ML-r2SCAN+rVV10 predicts that Pmmn Cu3Ge(001) on Pm-3n Nb3Sn(100) (remark: this method failed a lab check) has an ideal work of separation (W_sep) of 3.18 J m-2.
ML-r2SCAN+rVV10 predicts that Ta (110)/ErAuSn (100) (remark: this method failed a lab check) has an ideal work of separation (W_sep) of 2.88 J m-2.
ML-r2SCAN+rVV10 gives P-6m2 WC(10-10) on Fd-3m Si(100) (remark: this method failed a lab check) an ideal work of separation (W_sep) of 3.14 J m-2.
ML-r2SCAN+rVV10 gives V3Sb (110)/La2SiO5 (100) (remark: this method failed a lab check) an ideal work of separation (W_sep) of 2.01 J m-2.
ML-r2SCAN+rVV10 gives YPO4 (110)/Ba3V2O8 (01-12) (remark: this method failed a lab check) an ideal work of separation (W_sep) of 1.17 J m-2.
ML-r2SCAN+rVV10 predicts that hexagonal CuAlO2 (10-10)/Ge (100), lattice match 2 (remark: this method failed a lab check) has an ideal work of separation (W_sep) of 0.75 J m-2.
ML-r2SCAN+rVV10 predicts that MgSe (100)/CoSi2 (110) (remark: this method failed a lab check) has an ideal work of separation (W_sep) of 1.02 J m-2.
ML-r2SCAN+rVV10 predicts that CoPt (100)/Si3Ge (112) [diamond structure (110)] (remark: this method failed a lab check) has an ideal work of separation (W_sep) of 4.11 J m-2.
ML-r2SCAN+rVV10 gives Pm-3m HfIr3(100) on Fm-3m RbI(100) (remark: this method failed a lab check) an ideal work of separation (W_sep) of 0.77 J m-2.
ML-r2SCAN+rVV10 predicts that SiC2N4 (100)/WC (10-10) (remark: this method failed a lab check) has an ideal work of separation (W_sep) of 1.65 J m-2.
ML-r2SCAN+rVV10 predicts that CoGa3 (001)/AlInN2 (010) [wurtzite (10-10)] (remark: this method failed a lab check) has an ideal work of separation (W_sep) of 2.47 J m-2.
ML-r2SCAN+rVV10 gives CaMoO4 (112)/MoSe2 (0001) (remark: this method failed a lab check) an ideal work of separation (W_sep) of 0.30 J m-2.